# Machine-learning estimates for possibly hypothetical materials (not simulated directly)

With ML-DFT (r2SCAN), we obtain for a film of FeNi₃ on SiGe (100) an interface energy of 0.63 J/m².
Calculations on CuZn on diamond(111) with ML-DFT (r2SCAN) yield an interface energy of 3.64 J/m².
With ML-DFT (r2SCAN), we obtain for a film of Hf₅Si₃ on Si (111), with Ti segregation an interface energy of 0.61 J/m².
Calculations on a film of Ru on GaAs (100) with ML-DFT (r2SCAN) yield an interface energy of 1.44 J/m².
Calculations on ErPt2 on ZnO(0001) with ML-DFT (r2SCAN) yield an interface energy of -2.28 J/m².
Calculations on ErPt2 on Ge(111) with ML-DFT (r2SCAN) yield an interface energy of 0.29 J/m².
Calculations on GdSi on AlGaAs2(001) with ML-DFT (r2SCAN) yield an interface energy of -0.44 J/m².
Calculations on a film of BaSi on β-Ga₂O₃ (2̄01) with ML-DFT (r2SCAN) yield an interface energy of -3.16 J/m².
With ML-DFT (r2SCAN), we obtain for a film of Sc₃CoC₄ on α-Ga₂O₃ (0001) an interface energy of -4.38 J/m².
With ML-DFT (r2SCAN), we obtain for a film of VPd₂ on diamond (100) an interface energy of 3.89 J/m².
Calculations on a film of VH₂ on SiGe (110) with ML-DFT (r2SCAN) yield an interface energy of 1.15 J/m².
With ML-DFT (r2SCAN), we obtain for a film of ScSb on Ge (110) an interface energy of 0.54 J/m².
Calculations on a film of Sc₅Si₃ on Si (111), with C segregation with ML-DFT (r2SCAN) yield an interface energy of 0.60 J/m².
Calculations on a film of Rh₂Sb on InAlP₂ (001) with ML-DFT (r2SCAN) yield an interface energy of 0.33 J/m².
Calculations on HfMo2 on c-BN(001) with ML-DFT (r2SCAN) yield an interface energy of 3.27 J/m².
With ML-DFT (r2SCAN), we obtain for a film of TaIr₃ on ZnSe (001) an interface energy of 1.68 J/m².
Calculations on a film of RhGe on diamond (111) with ML-DFT (r2SCAN) yield an interface energy of 3.72 J/m².
Calculations on a film of LaPt₅ on ZnS (001) with ML-DFT (r2SCAN) yield an interface energy of 0.41 J/m².
With ML-DFT (r2SCAN), we obtain for a film of TiRu on GaP (110) an interface energy of 0.98 J/m².
Calculations on a film of RhGe on ZnO (101̄0) with ML-DFT (r2SCAN) yield an interface energy of 1.46 J/m².
With ML-DFT (r2SCAN), we obtain for a film of V₃Sb on GaAs (100) an interface energy of 0.88 J/m².
Calculations on a film of ScGa on Cd₂SeTe (110) with ML-DFT (r2SCAN) yield an interface energy of -0.55 J/m².
With ML-DFT (r2SCAN), we obtain for a film of MoAl₅ on β-Ga₂O₃ (001) an interface energy of -2.51 J/m².
With ML-DFT (r2SCAN), we obtain for ZrZn2 on 6H-SiC(0001) an interface energy of 0.99 J/m².